formula	symmetry	system	functional	remark	result
melt-quenched amorphous Si₀.₆₇Y₀.₂₃Ti₀.₁O₀.₉₄₃N₀.₆₂₈	-	-	ML-r2SCAN	a learned potential made the glass	predicted electronic gap counting tail states 2.30 eV
ErZn₁₂/H-terminated diamond(110) metal-semiconductor junction	-	-	ML-r2SCAN	-	specific interfacial energy 0.17 J/m^2
(101̄2)-oriented Ti₆Sn₂Ag surface	#189	-	ML-r2SCAN	-	surface energy γ 1.63 J/m^2
Pd5As2	C2/c	(100) surface	ML-RPBE	-	work function 4.67 eV
Ga2Cu	I4/mmm	(112) surface	ML-r2SCAN	-	work function 4.37 eV
Hf₄SiRu₂	#194	neutral vacancy on the ruthenium sublattice (V_{Ru}), Ru-rich limit	ML-r2SCAN	-	ΔE_f 2.24 eV
largely disordered Y3Sc on amorphous Al2O3	-	-	ML-r2SCAN	a learned potential made the glass	unrelaxed work of adhesion 4.61 J/m^2
SbGa₃₁N₃₂	#44	-	ML-HSE06+D3	-	enthalpy of formation -0.47 eV per atom
Ga₄ZrO₈	#12	-	ML-r2SCAN	-	average lattice thermal conductivity κ_L at room temperature without isotope scattering (Boltzmann transport equation, r2SCAN) 10.5 W m-1 K-1
Al₂O₃ with a largely disordered Ru₃Sr metal gate, interfacial oxygen 4.5 nm⁻²	-	-	ML-r2SCAN	a learned potential made the glass	unrelaxed work of adhesion 2.64 J/m^2
(110)-oriented KCdGeAs₂ surface	#2	-	ML-PBEsol	-	surface energy γ 0.37 J/m^2
CoGe (cobalt monogermanide)	#12	-	ML-r2SCAN	-	plasma frequency 3.67 eV
CaMg2Si5SO15	P21/m	at 300 K	ML-r2SCAN	-	κ_L (isotopically pure) 2.89 W m-1 K-1
Lu₅Si₃/ZnO(0001) metal-semiconductor junction	-	-	ML-r2SCAN with HSE06 band edges	this method failed a lab check	barrier height Φ_Bn -0.36 eV
MgZnIn₂F₁₀	#21	-	ML-r2SCAN	-	electron effective mass m* 0.52 m_0
a-SiO₂/a-HfO₂ (oxide layer: 50% Lu + 50% La)	-	-	ML-r2SCAN	a learned potential made the glass; this method failed a lab check; the HfO2 is largely crystalline	threshold voltage shift -0.449 V
Ta5Si3 on InAlAs2(110)	-	-	ML-r2SCAN with HSE06 band edges	this method failed a lab check	barrier height Φ_Bn 0.45 eV
(110)-oriented CaLaCo₈Cu₄ surface	#10	-	ML-r2SCAN	-	surface energy γ 1.54 J/m^2
YAl0.5In0.5O3/LaAl0.75In0.25O3 on SrTiO3(001)	-	-	an ML model of a dielectric-dependent hybrid + spin-orbit coupling	this method failed a lab check	valence band offset ΔE_v (positive if lower in LaAl₀.₇₅In₀.₂₅O₃) -0.14 eV
In₀.₂₅Ga₀.₇₅As₀.₃₇₅P₀.₆₂₅/CdS interface grown on In₀.₂₅Al₀.₇₅P(001)	-	-	ML-HSE06 + spin-orbit coupling	this method failed a lab check	conduction band offset ΔE_c (positive if lower in In₀.₂₅Ga₀.₇₅As₀.₃₇₅P₀.₆₂₅) -0.74 eV
Co(0001) on Sr-ended SrZrO3(101) (orthorhombic perovskite structure)	-	-	ML-r2SCAN+rVV10 with HSE06 band edges	-	barrier height Φ_Bn 1.70 eV
Bi2SeO6	Cmce	(110) surface, from the bulk band edges	ML-r2SCAN	-	ionization potential 6.75 eV
RbZn₂CrO₄	#143	-	ML-HSE06, on the structure from r2SCAN+U	-	optical dielectric constant 3.45
LiGaF₇	#14	neutral vacancy on the gallium sublattice (V_{Ga}), Ga-rich limit	ML-r2SCAN+rVV10	-	ΔE_f 11.58 eV